Formula; Functional; Remark; Formation energy per atom (ΔEf) [eV atom⁻¹]
SiMgTiON glass (25.6 at.% Si, 13.4 at.% Mg, 1.6 at.% Ti, 42.8 at.% O and 16.6 at.% N); ML-r²SCAN; a learned potential made the glass; -2.36